# Learned estimates of DFT results

ML-r2SCAN meta-GGA run on RuAu2O5(102) surface (space group #14) finished: surface energy γ = 0.57 J m-2
ML-r2SCAN meta-GGA run on interface between La4Rh3 and β-Ga2O3 (001) finished: areal energy density of the interface = -3.22 J m-2
ML-r2SCAN meta-GGA run on Na5MnH8 (space group Cmmm) finished: predicted electronic band gap = 0.93 eV
ML-r2SCAN meta-GGA run on Ru2EuSb2(101) surface (space group #139) finished: E_vac − E_F = 4.07 eV
ML-r²SCAN+rVV10 run on Sc2GeSe (space group #166) finished: ΔE_f = -1.44 eV atom⁻¹
ML-r2SCAN meta-GGA run on W2Ga3Y6Ca9N19 (space group #215) finished: m_e* = 0.61 m₀
ML-r2SCAN meta-GGA run on Cd8MoAs15(100) surface (space group #1), from the bulk band edges finished: ionization energy = 4.67 eV
ML-r²SCAN+rVV10 run on KSrP (space group P-62m), at 300 K finished: isotopically pure lattice thermal conductivity = 1.88 W/(m K)